Properties predicted by machine learning (not calculations).

Crystal & Symmetry & Method & Im ε_inter at ħω = 0.5 eV \\
\hline
MgNb5Cu2AgPd4Ru3 & R-3m & ML-DFT-r2SCAN & 73 \\
Sc₂WB₃ & Cmcm & ML-DFT-r2SCAN & 32 \\
In₅Se & Cmmm & ML-DFT-r2SCAN & 92 \\
Sr₃Hf₂N₆ & I4/mmm & ML-DFT-r2SCAN & 8 \\
Pd₂IrSn₄ & R-3m & ML-DFT-r2SCAN & 43 \\
MoNbCo2 & P4/mmm & ML-DFT-r2SCAN & 55 \\
Mg6Ta3Ti3Zn4Au2 & P2/m & ML-DFT-r2SCAN & 70 \\
MoFeRuMg & F-43m & ML-DFT-r2SCAN & 77 \\
LiCa₂Al₃SnRh₆ & Pm & ML-DFT-r2SCAN & 54 \\
Mg₂Pt₂As₃ & C2/m & ML-DFT-r2SCAN & 33 \\
CoTeSe₄ & C2/m & ML-r2SCAN+rVV10 & 14 \\
Ba₂AgAu₆Ga & R-3m & ML-DFT-r2SCAN & 51 \\
GeZn₃ & Cmcm & ML-DFT-r2SCAN & 45 \\
CaIn₄ & C2/m & ML-DFT-r2SCAN & 64 \\
La₂Pd₃ZnSi₄ & P-4m2 & ML-DFT-r2SCAN & 51 \\
Sc2InTe4 & Cmcm & ML-r2SCAN+rVV10 & 4.0 \\
Sr₂Ir₃Ga₅ & Ibam & ML-DFT-r2SCAN & 67 \\
NIr₇ & Fm-3m & ML-DFT-r2SCAN & 143 \\
PrGeY & Imma & ML-DFT-r2SCAN & 30 \\
Ti₂PtAgSc₂ & P-6m2 & ML-DFT-r2SCAN & 52 \\
Co₂MnSb & Cmcm & ML-DFT-r2SCAN & 24 \\
La₃ScMg₄ & P4/mmm & ML-DFT-r2SCAN & 60 \\
Na3Zr2Mo18S34 & Fmm2 & ML-DFT-r2SCAN & 8 \\
Sc₆ZnGe₂As₃Au₁₁ & Cm & ML-DFT-r2SCAN & 37 \\
VCuSnP & P4/nmm & ML-r2SCAN+rVV10 & 47 \\
Zn₆In₆FeGe₄Ir & P-6m2 & ML-DFT-r2SCAN & 86 \\
Ca₃Ag₄Si₃ & Cm & ML-DFT-r2SCAN & 34 \\
NbPt₄Ir & F-43m & ML-DFT-r2SCAN & 116 \\
Ba3Sr4In4 & Immm & ML-DFT-r2SCAN & 34 \\
La2RhIr3Al4 & P-4m2 & ML-DFT-r2SCAN & 52 \\
Y₃BiTa₂ & P-3m1 & ML-r2SCAN+rVV10 & 44 \\
YNi₉Ag₂ & P4/mmm & ML-DFT-r2SCAN & 98 \\